Estimates from a network trained on simulations for real and hypothetical materials (not simulated directly):

With ML-r2SCAN+rVV10, we obtain for MgIn<sub>2</sub>SiP<sub>4</sub> (Pc, No. 7) an estimated band gap of 1.89 eV.
Calculations on Al<sub>5</sub>Zn<sub>2</sub>Cu<sub>8</sub>Ni (Cmmm, No. 65) with ML-r2SCAN meta-GGA yield an estimated band gap of 0.00 eV.
With ML-r2SCAN meta-GGA, we obtain for Sc<sub>7</sub>Co<sub>2</sub>S<sub>2</sub> (Imm2, No. 44) an estimated band gap of 0.00 eV.
With ML-r2SCAN meta-GGA, we obtain for Ti<sub>3</sub>Se<sub>2</sub>Rh<sub>2</sub> (C2/m, No. 12) an estimated band gap of 0.00 eV.
With ML-r2SCAN meta-GGA, we obtain for Sr2CaO3 (P-1) an estimated band gap of 3.90 eV.
Calculations on In<sub>7</sub>Te (Fm-3m, No. 225) with ML-r2SCAN+rVV10 yield an estimated band gap of 0.00 eV.
Calculations on O<sub>9</sub>F<sub>6</sub>Br<sub>3</sub>N (P-1, No. 2) with ML-r2SCAN+rVV10 yield an estimated band gap of 2.61 eV.
With ML-r2SCAN meta-GGA, we obtain for Sr<sub>15</sub>Bi<sub>4</sub>P<sub>6</sub>Pd<sub>30</sub>S<sub>20</sub> (P2, No. 3) an estimated band gap of 0.00 eV.
Calculations on LiBaSb (Pnma) with ML-r2SCAN meta-GGA yield an estimated band gap of 0.99 eV.
With ML-r2SCAN+rVV10, we obtain for Zn4BeSe5 (P1) an estimated band gap of 2.34 eV.
With ML-r2SCAN meta-GGA, we obtain for La<sub>2</sub>Ga<sub>5</sub>Si<sub>5</sub>Ni<sub>10</sub> (P4<sub>2</sub>/mmc, No. 131) an estimated band gap of 0.00 eV.
Calculations on Zn4Ir7As6 (I4/m) with ML-r2SCAN meta-GGA yield an estimated band gap of 0.00 eV.